Estimates, from a fitted model

Columns: ML-estimated resistivity [μΩ cm]; ML-estimated total thermal conductivity [W m⁻¹ K⁻¹]; ML-estimated formation enthalpy per atom [eV/atom]
YbRh1.92Ir0.08Pb: 20.5, 37.9, -0.55
In14 Te3 Tl20: 59, 12.9, -0.06
Na23.92Li0.08Si136 (space group Fd-3m): 76, 13.7, -0.04
La6ZnSb13.5Bi1.5: 135, 6.2, -0.81
Si4V: 54, 21.9, -0.26
As2 Cr1: 156, 6.4, -0.22
Pb0.2Rh2.8: 15.6, 51, 0.02
Ni3 Sm1 Ti1: 94, 9.9, -0.42
LuCo2Ge2: 30.8, 27.5, -0.56
Ca1 Pt2 Sb2: 43.6, 18.3, -0.77
Li3Hg2: 19.5, 39.5, -0.36
Co1 Ge1 Zr1: 120, 7.1, -0.76
As1 Co1 O1 Y1: 201, 6.9, -1.93
B2 C1 Pr1 V2: 65, 20.6, -0.61
Dy1 Mg1 Sb1: 66, 12.6, -0.81
Cs(IrO3)2: 359, 4.78, -1.01
Ni7 Pd2: 6.3, 121, -0.03
P1 Rh1: 80, 15.4, -0.71
I2 O1 Ru4: 116, 2.36, -0.20